Values estimated by a neural network for known or invented materials (not first-principles results).

compound	space group	case	functional	remark	result
LBGO stillwellite	P3₁	antisite boron on the germanium sublattice	ML-HSE06 hybrid DFT	further charges may be stable	transition level ε(0/+) measured from the VBM 0.96 eV
BaGe₂RhSn	I4mm	(310) surface	ML-RPBE	-	adsorption energy of atomic hydrogen at the GGA-RPBE level -0.16 eV
Ca₁₀Ge₉Pd₂₀Si₅Zr₆	P4̄m2	-	ML-r2SCAN meta-GGA	-	shear modulus 43.5 GPa
CrS₆Sc₂Tl₃	C2/m	-	ML-r2SCAN+rVV10	-	conduction-band effective mass 1.33 m₀
NNi₂Y₅	I4/mcm	-	ML-r2SCAN meta-GGA	-	average linear thermal expansivity at T = 300 K 12.2 10⁻⁶/K
hexagonal WN(0001)/cubic PbSe(100)	-	-	ML-r2SCAN+rVV10 with HSE06 band edges	this method failed a lab check	barrier height Φ_Bn -0.11 eV
Al₂Hf₂Mg₂O₉	Pbcn	oxygen-site vacancy	ML-r2SCAN with HSE06 band edges	further charges may be stable	transition level ε(-/0) measured from the VBM 6.19 eV
Cu₃Mn₄Ni₆Si₃	P2₁/m	-	ML-r2SCAN meta-GGA	-	shear modulus 68 GPa
Ga₄GeS₄	Pa3̄	neutral sulfur-site vacancy, S-rich conditions	ML-r2SCAN meta-GGA	-	E_f 2.93 eV
AlGaN₂	Pmc2₁	iron-for-gallium substitution	ML-HSE06 hybrid DFT	further charges may be stable	transition level ε(-/0) measured from the VBM 3.22 eV
amorphous La54Hf46 oxynitride with 20% N	-	-	ML-r2SCAN+rVV10	a learned potential made the glass	energy of formation ΔE_f -3.30 eV/atom
Cu₂MgSnS₄ (copper magnesium tin sulfide)	P4̄m2	-	ML-HSE06 hybrid DFT	-	estimated band gap 1.33 eV
Ag₆SSe₂	C2/c	neutral sulfur-site vacancy, S-rich conditions	ML-r2SCAN meta-GGA	-	E_f 1.59 eV
EuHfLi₆N₆W	P1̄	(012) surface	ML-DFT (PBEsol)	-	ionization energy 1.76 eV
HfTaMn4	P-6m2	-	ML-r2SCAN meta-GGA	-	shear modulus 98 GPa
P-6m2 WN(0001) on P-3m1 La2O3(0001)	-	-	ML-r2SCAN+rVV10 with HSE06 band edges	this method failed a lab check	barrier height Φ_Bn 1.53 eV
a-Mg₁₇.₈Al₁₂.₈Ti₁₀.₈O₅₈.₆	-	-	ML-r2SCAN with HSE06's shift	a learned potential made the glass; this method failed a lab check	estimated E_g (Tauc) 4.54 eV
1L-PtS₂ on a ZrSiTe electrode	-	-	ML-r2SCAN+rVV10 with HSE06 band edges	this method failed a lab check	barrier height Φ_Bn 0.83 eV
VSi-terminated A15-structured V₃Si(001) with a CuAu(101) overlayer	-	-	ML-r2SCAN+rVV10	this method failed a lab check	ideal work of separation 3.37 J m-2
Ca₂CdP₂	Cmc2₁	(011) surface	ML-r2SCAN meta-GGA	-	surface energy per unit area 0.81 J m-2
B-terminated aluminium diboride-structured ZrB₂(0001) with a Ni(001) overlayer	-	-	ML-r2SCAN+rVV10	this method failed a lab check	ideal work of separation 5.64 J m-2
CrGa₃Ru₂Ta₈V₄	Cm	-	ML-r2SCAN meta-GGA	-	shear modulus 94 GPa
I₅InMnPb	C2/c	-	ML-HSE06 hybrid DFT	-	estimated band gap 3.07 eV
CrO₄₈Pb₁₆Zr₁₅	P1	(210) surface	ML-r2SCAN meta-GGA	-	surface energy per unit area 1.03 J m-2